Formula  Symmetry  System  Functional  Remark  Result
a-Se-Te-Ga-Sb (20 at.% Te, 10 at.% Ga and 4 at.% Sb, balance Se)  -  -  ML-r2SCAN+D3  a learned potential made the glass  formation energy -0.09 eV/atom
Ba2YF7  P21/c  -  ML-DFT (r2SCAN)  -  static relative permittivity 9.9
(Lu,U)Ox-inserted amorphous SiO2/HfO2 (inserted cations: 75% Lu, 25% U)  -  -  ML-DFT (r2SCAN)  a learned potential made the glass; this method failed a lab check; the HfO2 is largely crystalline  Vth change -0.138 V
amorphous Al71Ni25La4 oxide  -  -  ML-r2SCAN+rVV10  a learned potential made the glass  formation energy -2.96 eV/atom
nickel  Fm-3m  single manganese impurity atom  ML-DFT (r2SCAN)  -  solution energy referenced to the solute's elemental chemical potential -0.43 eV
CaPb3Se4  Pm  -  ML-DFT (r2SCAN)  -  electronic part of the relative permittivity at the r²SCAN level 11.8
ScZr2TlB5  P-3m1  (10-11) surface  an ML model of the study of adsorption in HSE06+D4 (starting from r2SCAN+rVV10's structures)  -  energy change on hydrogen adsorption using the HSE06 hybrid functional with Grimme's D4 dispersion -1.16 eV
YScPd2  Pmn21  -  ML-DFT (r2SCAN)  -  bulk elastic modulus 99 GPa